{"formula": "CuGaO₂(011̄2) [R3̄m]/CdP₂(100) [Pna2₁] heterojunction", "xc": "ML-r²SCAN+rVV10 with HSE06 band edges", "valence band offset ΔE_v (positive if lower in CdP₂) [eV]": -0.61}